ML estimates (not first-principles results)

With ML-r2SCAN with HSE06's shift, we obtain for melt-quenched amorphous 21.4Al2O3·41.5SiO2·32.7GeO2·4.4P2O5 (remark: a learned potential made the glass; this method failed a lab check) an estimated band gap energy by the Tauc method of 5.3 eV.